Estimates, from a fitted model

Specification: ML-estimated refractive index of K2Mg2Se3O12, 1.6
Specification: ML-estimated refractive index of SrFe0.95Sb0.05S3, 3.3
Specification: ML-estimated refractive index of Mn0.02Cd0.98SbS2Cl (Pnma, #62), 2.6